formula; functional; remark; hole barrier from the first layer into the second [eV]
NaSbO3/SrSnO3 heterojunction grown on LaGaO3(001); an ML model of a dielectric-dependent hybrid with spin–orbit coupling; this method failed a lab check; -0.18